Surrogate-model predictions

baddeleyite-type hafnium oxide, nearest-neighbor Sn_Hf–H_i pair / surrogate HSE06 / pair binding energy (energy cost of separating the pair) for Sn_Hf⁰ + H_i⁻ ⇌ (Sn_Hf-H_i)⁻: 0.41 eV